Surrogate-model predictions

formula, functional, remark, ideal work of separation [J/m2]
R-3m PtCoO2(01-12) grown on Pm-3m Ca3SnO(110), ML-estimated r2SCAN+rVV10, this method failed a lab check: work of separation, 1.59
Im-3m W(110) grown on P6/mmm NdGa2(0001), ML-estimated r2SCAN+rVV10, -, 3.6
Zr(0001) deposited on Ni2Si(101) (Co2Si type), ML-estimated r2SCAN+rVV10, "this method has passed no lab check, and failed one on pairs that react", 4.35
I4/mmm Ba2HfS4(001) grown on Pm-3m Na3OCl(100), ML-estimated r2SCAN+rVV10, -, 0.67